CaAgP (space group P21)
functional: ML-DFT-r2SCAN
electron effective mass: 0.29 m_e